crystal & space group & case & functional & defect formation energy [eV] \\
\hline
Ca3RhZn & Pmmn & neutral Rh vacancy, Rh-rich & ML-r2SCAN & 1.19 \\
monoclinic MgZrTe3 & Pc & v_{Te}[0] center, Te-rich & ML-r2SCAN+rVV10 & 2.79 \\
monoclinic ordered In0.125Ga0.875N & Cm & v_{N}[0] center, N-rich & ML-r2SCAN & 2.61 \\
YGa3Se6 & R3 & neutral Se vacancy, Se-rich & ML-r2SCAN+rVV10 & 1.91 \\
triclinic C9H10O4 & P1 & v_{H}[0] center, H-rich & ML-r2SCAN & 1.73 \\
Ba3IrN3 & P63/m & neutral N vacancy, N-rich & ML-r2SCAN & 1.39 \\
orthorhombic Sc3Ti3C2S2 & Pbam & v_{C}[0] center, C-rich & ML-r2SCAN & 2.65 \\
orthorhombic CsYHf2Te6 & Cmc21 & v_{Y}[0] center, Y-rich & ML-r2SCAN+rVV10 & 5.70 \\
rhombohedral WB3 & R-3m & v_{B}[0] center, B-rich & ML-r2SCAN & 2.41 \\
Ta4NbB4 & I4/m & neutral B vacancy, B-rich & ML-r2SCAN & 2.86 \\
tetragonal LiIn3As2Se2 & P-4m2 & v_{Li}[0] center, Li-rich & ML-r2SCAN+rVV10 & 2.66 \\
tetragonal YTaCo4B4 & P4/mmm & v_{B}[0] center, B-rich & ML-r2SCAN & 2.50 \\
wurtzite-stannite Cu2ZnGeSe4 & - & v_{Se}[0] center, Se-rich & ML-r2SCAN & 2.15 \\
rhombohedral RbPb3Pd6O19 & R3 & v_{O}[0] center, O-rich & ML-r2SCAN & 0.29 \\
NaSm3GeS7 & P63 & neutral S vacancy, S-rich & ML-r2SCAN & 2.01 \\
rhombohedral Y4Mg3Bi & R-3m & v_{Bi}[0] center, Bi-rich & ML-r2SCAN & 3.32 \\
monoclinic W2N3 & Cm & v_{N}[0] center, N-rich & ML-r2SCAN & 2.61 \\
hexagonal V3Re4N5 & P-6m2 & Va_{N}[0] center, N-rich & ML-r2SCAN & 1.60 \\
K2Mn(PO4)2 & P-3 & neutral O vacancy, O-rich & ML-r2SCAN+U & 2.47 \\
La3Si3Ag3GeBi & P63/mmc & neutral La vacancy, La-rich & ML-r2SCAN & 4.81 \\
cubic Na3PdPb2 & Fd-3m & v_{Pb}[0] center, Pb-rich & ML-r2SCAN & 1.40 \\
orthorhombic Ti3GaC & Cmcm & v_{Ga}[0] center, Ga-rich & ML-r2SCAN & 3.26 \\
Li2HfO3 & C2/c & neutral Hf vacancy, Hf-rich & ML-r2SCAN & 14.90 \\
rhombohedral ordered InSb0.5As0.5 & R3 & v_{Sb}[0] center, Sb-rich & ML-r2SCAN+rVV10 & 2.32 \\
orthorhombic Li2SbSe & Pnma & v_{Se}[0] center, Se-rich & ML-r2SCAN & 3.10 \\
Tl2Ag2HfTe4 & P42/mcm & neutral Ag vacancy, Ag-rich & ML-r2SCAN+rVV10 & 0.66 \\
tetragonal LiTlIn2S4 & I-4 & v_{In}[0] center, In-rich & ML-r2SCAN & 3.99 \\
orthorhombic Eu14Th2Sn7CBr44 & Cmmm & v_{Br}[0] center, Br-rich & ML-r2SCAN+rVV10 & 3.25 \\
rhombohedral Li3LaSe3 & R-3 & v_{Se}[0] center, Se-rich & ML-r2SCAN & 4.95 \\
tetragonal Co4Ni4Ir & I4/mmm & v_{Ni}[0] center, Ni-rich & ML-r2SCAN & 1.63 \\
triclinic Bi4Nb4O15Cl2 & P-1 & v_{O}[0] center, O-rich & ML-r2SCANh & 4.22 \\
Zr2In2Ir2RuO11 & Pmma & neutral In vacancy, In-rich & ML-r2SCAN+rVV10 & 1.92 \\